Estimates for ideal, clean interfaces

With surrogate r2SCAN+rVV10, we obtain for cubic AuZn(100) on tetragonal ZnGeP2(110) (remark: this method failed a lab check: work of separation) an ideal work of separation of 1.75 J/m^2.

With surrogate r2SCAN+rVV10, we obtain for Pm-3m NdHg(110) on Cmc21 K2Se3(100) (remark: this method failed a lab check: work of separation) an ideal work of separation of 1.63 J/m^2.

With surrogate r2SCAN+rVV10, we obtain for cubic TbHg(111) on orthorhombic HfSi2(001) an ideal work of separation of 2.5 J/m^2.

Calculations on cubic V3Ge(100) on cubic Cs2ZrCl6(100) with surrogate r2SCAN+rVV10 (remark: this method failed a lab check: work of separation) yield an ideal work of separation of 0.36 J/m^2.

Calculations on cubic ScAl3(100) on tetragonal TaO2(100) with surrogate r2SCAN+rVV10 yield an ideal work of separation of 1.71 J/m^2.

With surrogate r2SCAN+rVV10, we obtain for hexagonal BN(0001) on cubic PbSe(111) an ideal work of separation of 0.22 J/m^2.

Calculations on F-43m ScNiBi(110) on F-43m InAs(110) with surrogate r2SCAN+rVV10 yield an ideal work of separation of 1.85 J/m^2.

With surrogate r2SCAN+rVV10, we obtain for the Ag(111)/WC-terminated W2C(110) (ζ-Fe2N type) interface (remark: this method has passed no lab check, and failed one on pairs that react) an ideal work of separation of 2.34 J/m^2.

Calculations on Fd-3m NdMg2(110) on Fd-3m LaMg2(100) with surrogate r2SCAN+rVV10 yield an ideal work of separation of 1.76 J/m^2.

Calculations on I4/mmm WSi2(001) on I41md NbP(103) with surrogate r2SCAN+rVV10 yield an ideal work of separation of 2.55 J/m^2.

With surrogate r2SCAN+rVV10, we obtain for TaN(10-11) [P-6m2] on tetragonal SnO(001) (remark: this method failed a lab check: work of separation) an ideal work of separation of 1.81 J/m^2.

Calculations on cubic CeO2(111) on rhombohedral Bi2Te2S(0001) with surrogate r2SCAN+rVV10 yield an ideal work of separation of 0.3 J/m^2.

Calculations on tetragonal MoB(001) on cubic NaH(100) with surrogate r2SCAN+rVV10 (remark: this method failed a lab check: work of separation) yield an ideal work of separation of 0.95 J/m^2.

Calculations on cubic Ni(110) on tetragonal MoSi2(001) with surrogate r2SCAN+rVV10 yield an ideal work of separation of 4.42 J/m^2.

Calculations on the Ir(001)/LaB6(111) (calcium hexaboride type) interface with surrogate r2SCAN+rVV10 (remark: this method has passed no lab check, and failed one on pairs that react) yield an ideal work of separation of 3.62 J/m^2.

Calculations on P213 OsSi(100) on P4/mmm K2PtCl4(001) with surrogate r2SCAN+rVV10 yield an ideal work of separation of 0.42 J/m^2.

With surrogate r2SCAN+rVV10, we obtain for P63/mmc ZrNi3(10-11) on C2/c BiVO4(110) (remark: this method failed a lab check: work of separation) an ideal work of separation of 3.3 J/m^2.

Calculations on tetragonal MoO2(100) on orthorhombic SrCaSn(100) with surrogate r2SCAN+rVV10 (remark: this method failed a lab check: work of separation) yield an ideal work of separation of 1.73 J/m^2.

With surrogate r2SCAN+rVV10, we obtain for hexagonal C(0001) on cubic CdSe(100) (remark: this method failed a lab check: work of separation) an ideal work of separation of 0.28 J/m^2.

Calculations on cubic Ag(110) on cubic Ti2C(110) with surrogate r2SCAN+rVV10 yield an ideal work of separation of 3.41 J/m^2.

With surrogate r2SCAN+rVV10, we obtain for orthorhombic Bi2SiO5(110) on orthorhombic GeF2(100) an ideal work of separation of 0.96 J/m^2.

Calculations on Cmcm TiSi2(010) on P3121 BeF2(01-11) with surrogate r2SCAN+rVV10 (remark: this method failed a lab check: work of separation) yield an ideal work of separation of 1 J/m^2.

With surrogate r2SCAN+rVV10, we obtain for Fm-3m YSe(100) on P-62m TaN(11-20) an ideal work of separation of 2.43 J/m^2.

Calculations on the La(001)/NiSi(111) (MnP type) interface with surrogate r2SCAN+rVV10 (remark: this method has passed no lab check, and failed one on pairs that react) yield an ideal work of separation of 2.92 J/m^2.